Compound  Space group  Theory  Result
FrNaSb2P4O16  P1  ML-r2SCAN  electron effective mass 0.76 electron masses
ScZr2HfS6  R3  ML-HSE06  predicted band gap 0.00 eV